A fitted model's guesses for real and hypothetical materials (not simulated directly)

We ran ML-r2SCAN+rVV10 on Cs₂KMgRuBr₉ (P1) and found that its effective mass of holes is 7.8 mₑ.
We ran ML-r2SCAN+rVV10 on O40H34N4 (P-1) and found that its effective mass of holes is 26.7 mₑ.
We ran ML-r2SCAN+rVV10 on C6H5PdN4O2S (R3m) and found that its effective mass of holes is 7.4 mₑ.
When La(NO₃)₃ (P2₁/c) is calculated with ML-r2SCAN+rVV10, the effective mass of holes is 15.2 mₑ.
When bismuth bromide (C2/m) is calculated with ML-r2SCAN+rVV10, the effective mass of holes is 2.20 mₑ.
We ran ML-r2SCAN+rVV10 on C₁₂H₈O₂Cr (P2₁) and found that its effective mass of holes is 23.0 mₑ.
When MgHgGeSiAsP₃ (P1) is calculated with ML-r2SCAN+rVV10, the effective mass of holes is 0.49 mₑ.
We ran ML-DFT-r2SCAN on Cs₃NaPu₄Sb₄O₂₄ (C2/m) and found that its effective mass of holes is 9.4 mₑ.
When Rh₆CaO₄(VO₄)₄ (P1̄) is calculated with ML-DFT-r2SCAN, the effective mass of holes is 4.1 mₑ.
We ran ML-HSE06 with spin-orbit coupling where it matters, averaged at 300 K, over all directions on AuSbS (Pnma) and found that its direction-averaged hole mass from HSE06 is 0.322 mₑ.
We ran ML-r2SCAN+U on Ni(BF4)F (Pnma) and found that its effective mass of holes is 16.4 mₑ.
When the strontium tantalum oxide SrTa₆O₁₆ (Cm) is calculated with ML-DFT-r2SCAN, the effective mass of holes is 3.9 mₑ.
We ran ML-DFT-r2SCAN on the yttrium hafnium titanium oxide Y₁₆Hf₁₅TiO₅₆ (R3̄m) and found that its effective mass of holes is 1.95 mₑ.
We ran ML-DFT-r2SCAN on the rubidium potassium fluoride Rb₂KF₃ (Immm) and found that its effective mass of holes is 3.8 mₑ.
When barium selenite (Pnma) is calculated with ML-DFT-r2SCAN, the effective mass of holes is 3.3 mₑ.
When the yttrium silver tin sulfide Y₆AgSn₂S₁₄ (P1) is calculated with ML-DFT-r2SCAN, the effective mass of holes is 5.2 mₑ.
We ran ML-DFT-r2SCAN on the rubidium cerium fluoride Rb₃CeF₇ (Cm) and found that its effective mass of holes is 21.6 mₑ.
When the sodium protactinium oxide Na₃PaO₄ (I4/mmm) is calculated with ML-DFT-r2SCAN, the effective mass of holes is 2.04 mₑ.
We ran ML-r2SCAN+rVV10 on the potassium thallium antimonide K₂TlSb (Fm3̄m) and found that its effective mass of holes is 0.52 mₑ.
We ran ML-r2SCAN+rVV10 on K₃Sr₃Cd₆Br₁₆Cl₅ (P2₁/m) and found that its effective mass of holes is 2.88 mₑ.
When NiPdAs₄O₁₂ (C2) is calculated with ML-r2SCAN+U, the effective mass of holes is 11.6 mₑ.
We ran ML-r2SCAN+rVV10 on K2SnONCl5 (P-1) and found that its effective mass of holes is 6.5 mₑ.
We ran ML-DFT-r2SCAN on the sodium calcium hydride Na₃CaH₅ (Cmcm) and found that its effective mass of holes is 1.78 mₑ.
When HgAl2Te3S (P1) is calculated with ML-r2SCAN+rVV10, the effective mass of holes is 0.71 mₑ.